Estimated by a model fitted to DFT

formula & method & remark & interfacial work of separation [J/m^2] \\
\hline
GaSb(110) covered by YZn(110) & estimated r²SCAN+rVV10 & this method failed a lab check: work of separation & 1.89 \\
InP(110) covered by PtGe$_{2}$(010) & estimated r²SCAN+rVV10 & this method failed a lab check: work of separation & 1.14 \\
Au(001) deposited on ZnO(10−10) & estimated r²SCAN+rVV10 & this method failed a lab check: a work of adhesion's change between two substrates & 1.28 \\
Sc$_{5}$Ge$_{3}$(10-10) covered by Co$_{2}$MnGa(100) & estimated r²SCAN+rVV10 & - & 3.78 \\
Cu$_{2}$MgSiSe$_{4}$(010) covered by Cu$_{3}$PSe$_{4}$(010) & estimated r²SCAN+rVV10 & - & 0.69 \\
C2/m NbTe2(20-1) on I4/mmm WSi2(001) & estimated r²SCAN+rVV10 & - & 1.01 \\
orthorhombic CsPbBr$_{3}$(010) covered by Ba$_{2}$MgWO$_{6}$(100) & estimated r²SCAN+rVV10 & - & 0.95 \\
Ba$_{2}$ZnN$_{2}$(101) covered by ZrTe$_{5}$(010) & estimated r²SCAN+rVV10 & this method failed a lab check: work of separation & 0.55 \\